Surrogate-model predictions for known or invented materials (not calculations):

IrTc3 (P6_3/mmc) | ML-r2SCAN | intraband plasma frequency 6.61 eV
IrNb4Ta5 (P4/mmm) | ML-r2SCAN | intraband plasma frequency 6.12 eV
Ag3Au3Ba2Sr4 (R32) | ML-r2SCAN, from the Fermi surface | mean plasma frequency 2.55 eV
AlCo5GaIn2U (Cmm2) | ML-r2SCAN | intraband plasma frequency 2.37 eV